Crystal; Theory; Remark; W_sep [J/m^2]
GeAsSe (001)/rubidium calcium fluoride (110) interface; ML-r2SCAN+rVV10; this method failed a lab check; 0.3
cubic copper(I) iodide (111)A/GST (0001) interface; ML-r2SCAN+rVV10; this method failed a lab check; 0.4
Pmn21 WTe2(001) on Aem2 Bi2TeO5(100); ML-r2SCAN+rVV10; this method failed a lab check; 0.3
bismuth selenide (0001)/beryllium oxide (0001)A interface; ML-r2SCAN+rVV10; this method failed a lab check; 0.4
lanthanum oxychloride (001)/tetragonal germanium dioxide (110) interface; ML-r2SCAN+rVV10; this method failed a lab check; 0.4
ZnPtF6 (01-12)/sodium nitrate (10-14) interface; ML-r2SCAN+rVV10; this method failed a lab check; 0.5
copper(I) chloride (110)/lutetium orthovanadate (100) interface; ML-r2SCAN+rVV10; this method failed a lab check; 0.6
xenon (110)/TbNiSb (110) interface; ML-r2SCAN+rVV10; this method failed a lab check; 0.2
trinickel silicide (110)/barium carbonate (101) interface; ML-r2SCAN+rVV10; this method failed a lab check; 1.1
thallium chloride (110)/KHoS2 (10-14) interface; ML-r2SCAN+rVV10; this method failed a lab check; 0.6
F-43m TiNiSn(110) on Cmc21 Sr2Nb2O7(010); ML-r2SCAN+rVV10; this method failed a lab check; 1.4
hexagonal cadmium sulfide (10-10)/Cd2GeAs4 (100) interface; ML-r2SCAN+rVV10; this method failed a lab check; 0.6
Pbcm CaNb2O4(100) on I-4 Ni3P(100), fit 4; ML-r2SCAN+rVV10; this method failed a lab check; 2.0
Cu6Sn5 (001)/titanium carbide (100) interface, fit 2; ML-r2SCAN+rVV10; this method failed a lab check; 1.8
AlInN2 (010) [wurtzite (10-10)]/molybdenum diselenide (0001) interface; ML-r2SCAN+rVV10; this method failed a lab check; 0.5
P-4m2 AlInAs2(112) [zincblende (110)] on Cmcm CaAg(001); ML-r2SCAN+rVV10; this method failed a lab check; 1.5
gadolinium scandate (001)/copper indium sulfide (110) interface; ML-r2SCAN+rVV10; this method failed a lab check; 1.3
R-3m KPrTe2(0001) on P21/c La2SiO5(010), fit 2; ML-r2SCAN+rVV10; this method failed a lab check; 0.5
Fm-3m TiC(100) on I-42m Cu2CdSnTe4(001); ML-r2SCAN+rVV10; this method failed a lab check; 0.8
ruthenium dioxide (100)/potassium uranate (001) interface; ML-r2SCAN+rVV10; this method failed a lab check; 0.4
strontium oxide (100)/lutetium oxide (110) interface; ML-r2SCAN+rVV10; this method failed a lab check; 1.2
tungsten disulfide (0001)/copper indium sulfide (110) interface; ML-r2SCAN+rVV10; this method failed a lab check; 0.3
lead selenide (100)/Y3TaO7 (110) interface; ML-r2SCAN+rVV10; this method failed a lab check; 0.8
calcium (110)/Ga3PO7 (11-20) interface; ML-r2SCAN+rVV10; this method failed a lab check; 3.5
thorium dioxide (111)/TmIn3 (111) interface; ML-r2SCAN+rVV10; this method failed a lab check; 1.1
polar orthorhombic zirconia (210)/lead zirconate (011) interface; ML-r2SCAN+rVV10; this method failed a lab check; 1.8
InGaP2 (100) [zincblende (110)]/zinc tin arsenide (110) interface; ML-r2SCAN+rVV10; this method failed a lab check; 1.8
antimony (0001)/tin (100) interface; ML-r2SCAN+rVV10; this method failed a lab check; 0.6
BaAg2 (011)/aluminum antimonide (110) interface; ML-r2SCAN+rVV10; this method failed a lab check; 1.0
indium (110)/PtAl (100) interface; ML-r2SCAN+rVV10; this method failed a lab check; 1.8
strontium fluoride (111)/ditellurium pentoxide (100) interface, fit 2; ML-r2SCAN+rVV10; this method failed a lab check; 0.5
zirconium disulfide (0001)/potassium manganese fluoride (111) interface; ML-r2SCAN+rVV10; this method failed a lab check; 0.5